Q: What does ML-r²SCAN give for cubic SrIn2O4 (Fd-3m, cubic)?
A: The r2SCAN band gap without spin-orbit coupling is 2.36 eV.

Task: estimate the ML-r2SCAN+rVV10 result for P-6m2 WC(10-10) on I4/m Nb21S8(110).
Answer: Φ(WC) − Φ(Nb21S8) 1.87 eV